In place of calculations or measurements, all entries below give a machine-learned model's estimate of what the named method would yield. Some random noise has been added.

The ML-HSE06 prediction for the binding energy (energy released when two neutral defects form a neutral pair) of a single Br atom replacing N immediately neighbouring a single Ba atom replacing Si in β-Si3N4 is about 7.66 eV.
We report the ML-r2SCAN segregation energy (dopant energy at the best interface site minus that inside the semiconductor) for B on the Ge sublattice in the interfacial region of Gd3Si5/Ge(110) (remark: an idealized interface) as -1.4 eV.
For reference, the ML-r2SCAN solute segregation energy (energy with the dopant at its preferred interface site less that with it in the semiconductor) for the Re/Si(001) heterointerface hosting the Na interstitial (remark: an idealized interface) is -2.0 eV.
Evaluating the relaxed separation work (lower of the values for leaving the impurity on the film or on the substrate) for the V(110)-on-fluorite-type NiSi2(110) interface carrying Mn at 3.7 atoms per nm² (remark: not checked against measurements) with ML-r2SCAN gives 3.8 J/m².
We report the ML-r2SCAN dopant segregation energy for Ta at an interstitial site at the Hf2Cu/Si(110) interface (remark: an idealized interface) as about -1.9 eV.
The ML-r2SCAN+rVV10 functional places the relaxed separation energy per unit area for Cu(111) on Sr-ended SrMoO3(001) (cubic perovskite structure) with 10.2 B atoms per square nanometre between them (remark: this method has passed no lab check, and failed one on pairs that react) at 2.0 J/m².
The entry for Ru(0001) on HfO2(111) (baddeleyite structure) with Ti at an areal density of 4.1 nm^-2 where the two meet (remark: not checked against measurements) records the ML-r2SCAN work of separation as 1.1 J/m².
System: the nearest-neighbour pair of a single Pd interstitial and a single Cl interstitial in α-Al2O3; functional: ML-HSE06; neutral-pair binding energy: about 5.1 eV.
Using ML-HSE06, we find that the pair binding energy for the 1NN complex of substitutional Sc on the In site with the In vacancy in bixbyite In2O3 (remark: all defects neutral) is 0.2 eV.
Turning to a film of Ta(110) on fluorite-type CaF2(111) with an amount of F equivalent to 0.62 ML at the interface (remark: this method failed a lab check: a work of adhesion's change between two substrates), the ML-r2SCAN+rVV10 relaxed work of adhesion amounts to about 0.6 J/m².
For a system consisting of S occupying one Ge site in the interfacial region of Mo3Si/Ge(110) (remark: an idealized interface), the ML-r2SCAN interfacial segregation energy is -2.6 eV.
ML-HSE06 puts the interstitial detachment energy (cost of moving the added interstitial far from the cluster, all species neutral) for the defect in silicon made by adding the Zr interstitial to the Ga2V cluster at 2.4 eV.
When substitutional Nb on the Ge site and substitutional Re on the Si site in adjacent positions in the SiGe lattice is treated with ML-HSE06, the complex binding energy (sum of the two neutral formation energies minus that of the neutral pair) is about 2.4 eV.
With exchange and correlation described by ML-HSE06, the interstitial trapping energy (energy before capture minus energy after, neutral charge states throughout) for vanadium at an interstitial site trapped by a vacancy whose nearest neighbours include one Mg in Ge is about 2.1 eV.
Result for InGaAs2 containing the Ru_i defect and Mo on the In sublattice as nearest neighbours, ML-HSE06 level, defect binding energy (pair and separate parts all uncharged, positive means bound): 1.45 eV.
For Ag occupying one C site immediately neighbouring La on the C sublattice in diamond, the ML-HSE06 binding energy (cost of moving the two defects far apart, all species neutral) is 1.00 eV.
